Approximate values from a learned model for real and hypothetical materials:

Calculations on LaMg4Si2 (space group P42/mnm) with ML-r²SCAN yield a daylight transmission at 10 nm thickness of 22 %.